A fitted model's guesses for real and hypothetical materials:

Formula & Symmetry & System & Theory & Remark & Result \\
\hline
(210)-oriented Pd$_2$NiAl surface & Fm-3m & - & ML-r2SCAN & - & work function 4.50 eV \\
NiSn$_2$Bi$_3$Te$_4$ & P4/mmm & - & ML-HSE06 & - & estimated band gap 0.00 eV \\
RaMgCr2O8 & P-3m1 & Cr on O's site, in the growth that favours it most & ML-r²SCAN with HSE06 band edges & further charges may be stable & formation energy with Fermi level in mid gap 3.62 eV \\
W (110)/C (111) (diamond structure) & - & - & ML-r²SCAN+rVV10 with HSE06 band edges & - & electron barrier 4.05 eV \\